Output of a DFT surrogate for possibly hypothetical materials (not simulated directly).

Calculations on Sc₈Ge₃HoTe₄ [R3̄m] with ML-r²SCAN yield a plasma frequency ωp of 2.9 eV.
With ML-r²SCAN, we obtain for Ca8Ti2Zn [C2/m] a plasma frequency ωp of 1.5 eV.